Estimated by a model fitted to DFT

ML-estimated r2SCAN+rVV10 gives the hexagonal Ta$_2$AlC(0001)/cubic Cu$_3$VSe$_4$(110) interface (remark: this method failed a lab check: work of separation) an ideal work of separation of 2.16 J/m^2.
ML-estimated r2SCAN+rVV10 gives the hexagonal LiO(0001)/orthorhombic K$_2$PtS$_2$(011) interface an ideal work of separation of 0.71 J/m^2.
ML-estimated r2SCAN+rVV10 predicts that I-43d Cu15Si4(110) on Fm-3m Na2S(110) (remark: this method failed a lab check: work of separation) has an ideal work of separation of 1.35 J/m^2.
ML-estimated r2SCAN+rVV10 gives the orthorhombic Ta$_5$B$_6$(010)/cubic LaTe(100) interface an ideal work of separation of 2.37 J/m^2.
ML-estimated r2SCAN+rVV10 predicts that the cubic HoS(100)/tetragonal AuBr(001) interface (remark: this method failed a lab check: work of separation) has an ideal work of separation of 0.76 J/m^2.
ML-estimated r2SCAN+rVV10 gives Be(0001) on Sc-ended ScB2(11−21) (aluminium diboride structure) (remark: this method has passed no lab check, and failed one on pairs that react) an ideal work of separation of 1.9 J/m^2.
ML-estimated r2SCAN+rVV10 predicts that the orthorhombic Ta$_5$B$_6$(010)/cubic RbI(100) interface (remark: this method failed a lab check: work of separation) has an ideal work of separation of 0.41 J/m^2.
ML-estimated r2SCAN+rVV10 predicts that Pm-3m YZn(110) on P63/mmc Mg(10-10) has an ideal work of separation of 1.88 J/m^2.
ML-estimated r2SCAN+rVV10 predicts that the cubic HfB$_{12}$(100)/hexagonal ZrNi$_3$(10$\bar{1}$0) interface has an ideal work of separation of 4.75 J/m^2.
ML-estimated r2SCAN+rVV10 gives the hexagonal Ti$_5$Si$_3$(10$\bar{1}$1)/hexagonal Ti(10$\bar{1}$0) interface an ideal work of separation of 4.04 J/m^2.
ML-estimated r2SCAN+rVV10 gives the orthorhombic ZrGe(001)/cubic VTc(110) interface an ideal work of separation of 3.51 J/m^2.
ML-estimated r2SCAN+rVV10 predicts that the cubic VN(100)/cubic Nb$_3$Au(100) interface has an ideal work of separation of 2.75 J/m^2.
ML-estimated r2SCAN+rVV10 predicts that the cubic PbTiO$_3$(100)/cubic CdTe(110) interface has an ideal work of separation of 0.38 J/m^2.
ML-estimated r2SCAN+rVV10 predicts that the monoclinic BiO$_2$(100)/rhombohedral Bi$_2$Te$_2$Se(0001) interface has an ideal work of separation of 0.23 J/m^2.
ML-estimated r2SCAN+rVV10 predicts that the tetragonal CuAu(001)/orthorhombic HfSi$_2$(021) interface has an ideal work of separation of 3.2 J/m^2.
ML-estimated r2SCAN+rVV10 predicts that Im-3m Nb(110) on P-3m1 Pd3P2S8(0001) (remark: this method failed a lab check: work of separation) has an ideal work of separation of 2.33 J/m^2.
ML-estimated r2SCAN+rVV10 gives the Pd(111)/MnP-structured IrSi(011) interface (remark: this method has passed no lab check, and failed one on pairs that react) an ideal work of separation of 3.68 J/m^2.
ML-estimated r2SCAN+rVV10 predicts that the orthorhombic Pd$_2$B(110)/cubic VN(100) interface has an ideal work of separation of 1.69 J/m^2.
ML-estimated r2SCAN+rVV10 predicts that Fm-3m Yb(111) on Pm-3n Nb3Au(111) has an ideal work of separation of 2.75 J/m^2.
ML-estimated r2SCAN+rVV10 gives the Pb(001)/Hf-terminated orthorhombic perovskite-structured SrHfO$_3$(101) interface (remark: this method failed a lab check: a work of adhesion's change between two substrates) an ideal work of separation of 0.66 J/m^2.
ML-estimated r2SCAN+rVV10 predicts that the orthorhombic CsPbBr$_3$(010)/tetragonal AlInP$_2$(112) [zincblende (110)] interface has an ideal work of separation of 0.62 J/m^2.
ML-estimated r2SCAN+rVV10 predicts that Cmcm TiSi2(010) on P42/mnm MnF2(100) (remark: this method failed a lab check: work of separation) has an ideal work of separation of 1.46 J/m^2.
ML-estimated r2SCAN+rVV10 gives the tetragonal Nb$_5$Si$_3$(100)/tetragonal ZrGeO$_4$(001) interface (remark: this method failed a lab check: work of separation) an ideal work of separation of 1.81 J/m^2.
ML-estimated r2SCAN+rVV10 predicts that the cubic CuAu$_3$(111)/cubic Pt(100) interface has an ideal work of separation of 3.25 J/m^2.